| Crystal | Space group | Case | Functional | Result |
|---|---|---|---|---|
| CuSn | Pnma, no. 62 | Sn–Cu antisite pair, charge: 0 | ML-r2SCAN meta-GGA | energy to exchange two nearby atoms 1.58 eV |
| Ta12VO33 | C2, no. 5 | - | ML-r2SCAN meta-GGA | formation energy -3.02 eV/atom |